Surrogate-model predictions

ML-estimated r²SCAN+rVV10 gives Fd-3m ScNi2(100) on Fm-3m Fe3Al(111) a work of separation W_sep of 4.16 J m⁻². ML-estimated r²SCAN+rVV10 predicts that monoclinic CuAl(10-1) covered by cubic ErAs(100) has a work of separation W_sep of 1.7 J m⁻². ML-estimated r²SCAN+rVV10 gives tetragonal HgCdTe₂(100) [zincblende (110)] covered by cubic AuZn(100) (remark: this method failed a lab check: work of separation) a work of separation W_sep of 1.19 J m⁻². ML-estimated r²SCAN+rVV10 predicts that trigonal SrMg₂Sb₂(0001) covered by tetragonal Mo₂N(001) (remark: this method failed a lab check: work of separation) has a work of separation W_sep of 1.36 J m⁻². ML-estimated r²SCAN+rVV10 gives tetragonal AgLaOS(102) covered by orthorhombic LaYO₃(001) a work of separation W_sep of 1.03 J m⁻². ML-estimated r²SCAN+rVV10 predicts that orthorhombic Sr₃GeO(100) covered by cubic Cu(110) (remark: this method failed a lab check: work of separation) has a work of separation W_sep of 1.46 J m⁻². ML-estimated r²SCAN+rVV10 gives R-3c Fe2O3(0001) on P4bm Ba2TiSi2O8(100) a work of separation W_sep of 1.31 J m⁻². ML-estimated r²SCAN+rVV10 predicts that trigonal CaMg₂As₂(10-11) covered by hexagonal AuSn(10-10) (remark: this method failed a lab check: work of separation) has a work of separation W_sep of 0.86 J m⁻². ML-estimated r²SCAN+rVV10 predicts that hexagonal Nb₃Se₄(11-20) covered by hexagonal YbSi₂(11-20) has a work of separation W_sep of 0.91 J m⁻². ML-estimated r²SCAN+rVV10 predicts that monoclinic HfSe₃(001) covered by tetragonal V₃S(110) (remark: this method failed a lab check: work of separation) has a work of separation W_sep of 1.65 J m⁻². ML-estimated r²SCAN+rVV10 predicts that rhombohedral BiAlO₃(11-20) covered by trigonal Ta₂C(01-11) (remark: this method failed a lab check: work of separation) has a work of separation W_sep of 3.11 J m⁻². ML-estimated r²SCAN+rVV10 predicts that P6322 Ni3N(0001) on P4/mmm FePt(001) has a work of separation W_sep of 4.65 J m⁻². ML-estimated r²SCAN+rVV10 predicts that monoclinic CoGe(100) covered by W(100) (Im-3m) has a work of separation W_sep of 4.31 J m⁻². ML-estimated r²SCAN+rVV10 gives tetragonal ZnAl₂Se₄(100) covered by orthorhombic Cs₂S(100) a work of separation W_sep of 0.29 J m⁻². ML-estimated r²SCAN+rVV10 predicts that P63/mmc Ta3AlC2(0001) on P4/mmm CoPt(101) has a work of separation W_sep of 5.23 J m⁻². ML-estimated r²SCAN+rVV10 gives Pm-3n V3Sb(110) on Fm-3m PbF2(110) (remark: this method failed a lab check: work of separation) a work of separation W_sep of 2.3 J m⁻².